Rough figures, taken from calculations and perturbed at random

C on Si's site next to interstitial K in alpha-quartz SiO2 in P3221 was studied in approximate HSE06 hybrid DFT, where its binding energy (positive if they attract) (between neutral defects) equals 1.74 eV.
Within approximate HSE06 hybrid DFT, Sr_Hf-Sr_Hf in ferroelectric orthorhombic HfO2 is found to have a binding energy (positive if they attract) (Sr_Hf(-2) + Sr_Hf(-2) → Sr_Hf–Sr_Hf(-4)) of -0.85 eV.
P on Si's site next to S on C's site in 4H-SiC in P63mc was studied in approximate HSE06 hybrid DFT, where its transition level above valence band (+2/+1) equals 1.54 eV.
H_i-La_Al in alpha-Al2O3 in R-3c, no. 167 was studied in approximate HSE06 hybrid DFT, where its binding energy (positive if they attract) (La_Al(0) + H_i(-1) → La_Al–H_i(-1)) equals 0.1 eV.